# A fitted model's guesses for possibly hypothetical materials (not first-principles results)

According to ML-r2SCAN meta-GGA, Hf$_{2}$Ti$_{4}$Co$_{3}$Pt$_{3}$ (P4/mmm) has an elastic constant (C12) of 138 GPa. According to ML-r2SCAN+rVV10 and r2SCAN, CP2S6 (C2) has an elastic constant (C12) of 10 GPa. At the ML-r2SCAN meta-GGA level, Nb$_{4}$Al$_{2}$C (Fd$\bar{3}$m) shows an elastic constant (C12) of 127 GPa. At the ML-r2SCAN meta-GGA level, Ba$_{8}$Al$_{3}$Pt$_{2}$Rh$_{2}$O$_{18}$ (P4mm) shows an elastic constant (C12) of 83 GPa. At the ML-r2SCAN meta-GGA level, BaAlGeF (P4/nmm) shows an elastic constant (C12) of 26 GPa. At the ML-r2SCAN meta-GGA level, Ti$_{3}$TaVO$_{11}$ (P2$_{1}$/m) shows an elastic constant (C12) of 95 GPa. According to ML-r2SCAN meta-GGA, Nd$_{7}$Ta$_{3}$O$_{18}$ (P1) has an elastic constant (C12) of 102 GPa. According to ML-r2SCAN meta-GGA, Ca7Zn8Sn21 (Pmm2) has an elastic constant (C12) of 36 GPa. At the ML-r2SCAN+U level, FePo$_{2}$O$_{4}$ (P1) shows an elastic constant (C12) of 49 GPa. At the ML-r2SCAN meta-GGA level, Ba$_{8}$CuAu$_{2}$ (C2/m) shows an elastic constant (C12) of 7 GPa. At the ML-r2SCAN meta-GGA level, BaMg(CN$_{2}$)$_{2}$ (Pbca) shows an elastic constant (C12) of 45 GPa. At the ML-r2SCAN meta-GGA level, Li$_{7}$Mn$_{2}$InSn$_{3}$Te$_{4}$Se$_{9}$ (I$\bar{4}$2m) shows an elastic constant (C12) of 24 GPa.